Calculated results with some random noise added

Within approximate HSE06, the 1NN complex of the Ca-on-Hf substitution with the Lu-on-Hf substitution in monoclinic HfO2 (space group P21/c) (remark: the host may rearrange around Ca_Hf–Lu_Hf(-1)) is found to have a -1/-3 ionization level above the VBM of 1.64 eV.
As on N's site next to Ca on Ga's site in wurtzite GaN was studied in approximate HSE06 (remark: As_N–Ca_Ga can rearrange into a lower defect), where its +1/0 level relative to the VBM equals 0.86 eV.
The Mg_Hf-Sr_Hf complex in HfZrO4 (space group Pc) (an ordered alloy) was studied in approximate HSE06 (remark: the host may rearrange around Mg_Hf–Sr_Hf(+1)), where its (+1/0) level measured from the valence band maximum equals 1.03 eV.
The nearest-neighbour pair of Si at a site normally held by Y and N occupying one O site in cubic Y2O3 (space group Ia-3) was studied in approximate HSE06, where its +3/+2 level, VBM-referenced equals 2.03 eV.
Within approximate HSE06, a C_O substitution in α-quartz SiO2 is found to have a (+2/0) level measured from the valence band maximum of 1.63 eV.